Properties predicted by machine learning for real and hypothetical materials (not first-principles results).

La<sub>4</sub>MnOSe<sub>6</sub> (space group P6<sub>3</sub>mc) was studied in ML-r²SCAN, where its E<sub>form</sub> equals -2.3 eV/atom.